Formula  Space group  Functional  Electron density-of-states effective mass [m₀]
KZnBiCl6  P-31c  ML-r2SCAN+rVV10  2.7
Fr2Al3In3  R3m  ML-r2SCAN  0.53
SrTiO2F  Pnma  ML-r2SCAN  2.35
Rb2CaVF6  Fm-3m  ML-r2SCAN+U  0.44
NaLi3FeSbO6  C2  ML-r2SCAN+U  12.8
BaYAgSe3  C2/m  ML-r2SCAN+rVV10  0.47
Na2Ga2GeSe3S3  P-3m1  ML-r2SCAN  0.48
Na2LiBi3O6  P213  ML-r2SCAN+rVV10  1.62
SrAlGeH  P3m1  ML-r2SCAN  1.17
Ca2Y3PbW6O24  P-1  ML-r2SCAN  5.1
HgV2Br6  C2/m  ML-r2SCAN+U+rVV10  1.20
KIBr4  C2/c  ML-r2SCAN+rVV10  5.6
C12H16Br2N4V  P21/c  ML-r2SCAN+rVV10  10.4
ScHfP4O12  C2/c  ML-r2SCAN+U  5.5
Rb2CaBr4  I4/mmm  ML-r2SCAN+rVV10  0.39
NaMn2VF6  R3  ML-r2SCAN+U  0.51
sodium tantalum chloride (NaTaCl6)  P-31m  ML-r2SCAN+rVV10  6.9
In5AgTe6S2  C2/c  ML-r2SCAN+rVV10  0.199
CaSr4Au2O8  I4/mmm  ML-r2SCAN  0.97
ZnPu2(PO4)2  C2/c  ML-r2SCAN+U  9.1
Ba3La2Hf2S10  C2/c  ML-r2SCAN  0.89
Li2ZnH4  Pnma  ML-r2SCAN  1.18
K2CdCl3F  Immm  ML-r2SCAN+rVV10  0.53
ytterbium fluoride (YbF3)  Ama2  ML-r2SCAN+rVV10  26.6